# Neural-network predictions for known or invented materials

According to ML-r2SCAN, AuAlZrIn [P4/nmm] has an interband ε_2 at 1 eV of 27.

According to ML-r2SCAN, Zr4PdAl [C2/m] has an interband ε_2 at 1 eV of 45.

According to ML-r2SCAN, Al₅Cu₂Sn₅ [C2/m] has an interband ε_2 at 1 eV of 76.

According to ML-r2SCAN, Pd5In2 [Ibam] has an interband ε_2 at 1 eV of 33.

According to ML-r2SCAN+rVV10, Sr₂PdSn₂ [C2/m] has an interband ε_2 at 1 eV of 15.

At the ML-r2SCAN level, Pd₂TaHg [P4/mmm] shows an interband ε_2 at 1 eV of 36.

According to ML-r2SCAN, Y₃Mg₃Ir₂Al [P6̄2m] has an interband ε_2 at 1 eV of 37.

According to ML-r2SCAN+rVV10, Ba6AgN2 [C2/m] has an interband ε_2 at 1 eV of 11.

At the ML-r2SCAN+rVV10 level, MgTi₃S₆ [P3̄m1] shows an interband ε_2 at 1 eV of 6.

According to ML-r2SCAN+rVV10, Co₃SnBi [Pnma] has an interband ε_2 at 1 eV of 40.

According to ML-r2SCAN, Hf₂CoAl₃ [P6₃/mmc] has an interband ε_2 at 1 eV of 34.

At the ML-r2SCAN level, Sr2AuGe2 [C2/m] shows an interband ε_2 at 1 eV of 12.

According to ML-r2SCAN, U₃Au₃Sn₄ [I4̄3d] has an interband ε_2 at 1 eV of 35.

According to ML-r2SCAN, Mg₆Ti₄Al₄Ga₁₃Cu₁₀ [Immm] has an interband ε_2 at 1 eV of 42.

According to ML-r2SCAN, CaIrSn₂ [P2₁/m] has an interband ε_2 at 1 eV of 24.

According to ML-r2SCAN, Zr₂MgBe₂ [Cmmm] has an interband ε_2 at 1 eV of 31.